Machine-learning estimates, not calculations

Calculations on interstitial B (B_i) diffusion in orthorhombic disilicon dinitride oxide (+1 charge state) with ML-predicted r²SCAN yield a migration barrier of 1.52 eV.
With surrogate HSE06, we obtain for interstitial W (W_i) diffusion in cadmium(II) telluride (+4 charge state) a migration barrier of 1.39 eV.
Calculations on migration of the Ta_B–Va_B pair in zinc-blende boron monoarsenide (+1 charge state) with estimated r²SCAN yield a migration barrier of 3.96 eV.
With ML-r²SCAN, we obtain for interstitial Ni (Ni_i) diffusion in diamond-cubic carbon (+1 charge state) a migration barrier of 0.41 eV.
With surrogate r²SCAN, we obtain for interstitial Br (Br_i) diffusion in rutile tin(IV) oxide (-1 charge state) a migration barrier of 0.34 eV.
With estimated r²SCAN, we obtain for interstitial Ga (Ga_i) diffusion in fluorite-type calcium difluoride (+1 charge state) a migration barrier of 1.19 eV.
With estimated r²SCAN, we obtain for interstitial Co (Co_i) diffusion in rhombohedral lanthanum aluminium oxide (neutral) a migration barrier of 1.51 eV.
Calculations on migration of the Ga_Si–Va_Si pair in fluorite-type nickel disilicide with ML-predicted r²SCAN yield a migration barrier of 1.7 eV.
Calculations on migration of the O_N–Va_N pair in β-trisilicon tetranitride (+4 charge state) with surrogate r²SCAN yield a migration barrier of 3.31 eV.
With ML-predicted r²SCAN, we obtain for interstitial Al (Al_i) diffusion in β-gallium sesquioxide (+1 charge state) a migration barrier of 1.33 eV.
With ML-r²SCAN, we obtain for Ni migration by the interstitial mechanism in SiC (space group F-43m) (3C, charge +2) a migration barrier of 2.74 eV.
Calculations on interstitial As (As_i) diffusion in zinc monoselenide (+1 charge state) with ML-estimated r²SCAN yield a migration barrier of 0.59 eV.
With surrogate r²SCAN, we obtain for As migration by the vacancy mechanism in HfSiO4 (space group I41/amd) (zircon-type, on O's site, paired with a vacancy of O, charge -1) a migration barrier of 3.92 eV.
With surrogate r²SCAN, we obtain for interstitial N (N_i) diffusion in corundum aluminum(III) oxide (-1 charge state) a migration barrier of 1.77 eV.
Calculations on P migration by the interstitial mechanism in MgO (space group Fm-3m) (rock-salt, charge +5) with estimated r²SCAN yield a migration barrier of 3.38 eV.
With ML-predicted r²SCAN, we obtain for interstitial In (In_i) diffusion in zircon-type ZrSiO4 (+3 charge state) a migration barrier of 0.36 eV.